Estimated by a model fitted to DFT

[ML-predicted HSE06] cubic GaAs, nearest-neighbor pair of a gallium vacancy and substitutional niobium on the gallium sublattice: defect-pair binding energy for Nb_Ga(+1) + v_Ga(-3) → Nb_Ga–v_Ga(-2) = 1.1 eV
[surrogate HSE06] beta-Si3N4, Ga_Si-P_Si pair: binding energy for E_F pinned at mid-gap = 0.75 eV
[estimated HSE06] beta-Ga2O3, nearest-neighbor pair of the gallium vacancy and a Li_Ga substitution: energy released by the reaction Li_Ga(0) + v_Ga(+1) → Li_Ga–v_Ga(+1) = 1.32 eV
[ML-estimated HSE06] sapphire (Al2O3), nearest-neighbour configuration of an extra Cu atom between lattice sites and Fe occupying one Al site: binding energy at E_F = mid-gap = 0.92 eV
[ML-predicted HSE06] cuprite Cu2O, substitutional Ca on the Cu sublattice beside C in place of one Cu atom: neutral complex dissociation energy = 1.76 eV
[surrogate HSE06] 2H-WSe2 [P63/mmc], C occupying one Se site and the Si_W substitutional defect on neighbouring sites: complex binding energy for total charge -1 = 0.44 eV
[ML-HSE06] germanium, interstitial Be with one Te atom in place of a host Ge atom as its nearest neighbour: neutral complex dissociation energy = 0.56 eV
[ML-predicted HSE06] silicon, single Ni interstitial in the first coordination shell of a single Co interstitial: binding energy with the Fermi level at the valence band's top = 0.11 eV
[surrogate HSE06] MgO [Fm-3m], Mn_Mg-Ti_Mg pair: binding energy (positive if they attract) (Fermi level at the valence band's top) = -1.84 eV
[ML-predicted HSE06] In0.5Ga0.5As, with In and Ga in alternate (001) planes (the real alloy is mostly random), one P atom in place of a host Ga atom immediately neighbouring Al substituting for In: binding energy in the neutral charge state = 0.07 eV
[ML-estimated HSE06] zircon-type HfSiO4, nearest-neighbor pair of substitutional titanium on the hafnium sublattice and a Se_O substitution: binding energy (positive if they attract) (between neutral defects) = 0.74 eV
[ML-HSE06] zinc-blende ZnTe, nearest-neighbour pair of Zr occupying one Zn site and a single Te vacancy: neutral complex dissociation energy = 0.66 eV
[ML-HSE06] monoclinic ZrO2, Ti on Zr's site next to interstitial Zr: binding energy associated with Ti_Zr(-1) + Zr_i(0) → Ti_Zr–Zr_i(-1) = 1.07 eV
[ML-predicted HSE06] bixbyite In2O3 [Ia-3], complex of Cl replacing an O atom and interstitial Cr: complex binding energy with E_F at the host's own trapped hole's level = -1.24 eV
[estimated hybrid DFT (HSE06)] monoclinic HfO2, vanadium interstitial next to a C-for-O substitution: binding energy of the complex (C_O⁺⁴ + vanadium_i⁺² ⇌ (C_O-vanadium_i)⁺⁶, > 0 is attractive) = -1.11 eV
[ML-predicted HSE06] hexagonal La2O3 [P-3m1], B on La's site next to Ge on La's site: binding energy of the complex formed via B_La(+3) + Ge_La(+1) → B_La–Ge_La(+4) = 0.53 eV
[ML-predicted HSE06] 4H-SiC [P63mc], extra, interstitial K atom beside a F atom occupying a C site: energy lowering upon pairing, F_C(0) + K_i(+1) → F_C–K_i(+1) = 1.24 eV
[estimated HSE06] wurtzite GaN, Se-on-N substitution next to the Hf-on-Ga substitution: binding energy (positive if they attract) (between neutral defects) = -0.72 eV
[surrogate HSE06] C [Fd-3m], vacancy of C next to interstitial Fe: binding energy for all-neutral constituents = 8.03 eV
[estimated HSE06] bulk hexagonal BN, V_B-F_i complex: reaction energy gain for v_B(0) + F_i(0) → v_B–F_i(0) = 4.67 eV
[surrogate HSE06] HfZrO4 [Pc], Mg_Hf-V_Zr pair, an ordered alloy: binding energy associated with Mg_Hf(-2) + v_Zr(0) → Mg_Hf–v_Zr(-2) = 0.71 eV
[ML-predicted HSE06] wurtzite AlN, nearest-neighbor pair of scandium substituting for aluminum and manganese in place of one aluminum atom: association energy for Mn_Al(-1) + Sc_Al(0) → Mn_Al–Sc_Al(-1) = 0.07 eV
[estimated HSE06] rhombohedral LaAlO3, N on the O sublattice in the first coordination shell of Li on the La sublattice: binding energy for E_F pinned at the valence band's top = 2.31 eV
[estimated HSE06] α-quartz SiO2 [P3221], complex of Sn substituting for Si and Sn at a Si site: E_B (neutral) = -0.15 eV
[ML-predicted HSE06] zinc-blende ZnSe, F on Se's site next to Lu on Zn's site: binding energy (Fermi level at the conduction band's bottom) = 1.17 eV
[ML-HSE06] rutile GeO2, C atom occupying an O site paired with La in place of one Ge atom: binding energy for E_F pinned at the conduction band's bottom = -1.14 eV
[ML-estimated HSE06] InGaZnO4 [P2/m], B on Zn's site next to Re on In's site, an ordered alloy: charge-neutral pair binding energy = 0.15 eV
[surrogate HSE06] zinc-blende ZnS [F-43m], nearest-neighbour configuration of Mn occupying one Zn site and Co at an interstitial site: reaction energy gain for Mn_Zn(0) + Co_i(+2) → Mn_Zn–Co_i(+2) = 0.42 eV
[ML-HSE06] c-BAs, H_i-Mn_i pair: neutral-state association energy = 1.89 eV
[ML-predicted HSE06] bixbyite Y2O3, substitutional Hf on the Y site in the first coordination shell of a single C atom replacing O: binding energy (positive if they attract) (C_O(0) + Hf_Y(+1) → C_O–Hf_Y(+1)) = 0.65 eV
[ML-predicted HSE06] wurtzite ZnO [P63mc], one Li atom in an interstitial position directly beside a single Cr interstitial: defect-pair binding energy for Cr_i(+1) + Li_i(+1) → Cr_i–Li_i(+2) = -0.3 eV
[surrogate HSE06] anatase TiO2 [I41/amd], Br_O-Ga_Ti complex: fixed-charge binding energy (q = 0) = 0.49 eV